Estimates for ideal, clean interfaces

Q: What does ML-predicted r2SCAN+rVV10 give for Imma BaAg2 (011) on Pm-3m Pd3Sn (110)?
A: The work of separation is 2.24 J/m^2.

Task: estimate the ML-predicted r2SCAN+rVV10 result for P-4m2 InGaP2 (100) [zincblende (110)] on R-3m Ba3As2O8 (0001).
Answer: work of separation 0.3 J/m^2